Formula; Theory; Remark; Modulus of elasticity [GPa]
Se0.71Si0.19As0.1 glass; ML-r2SCAN+rVV10; a learned potential made the glass; 12.0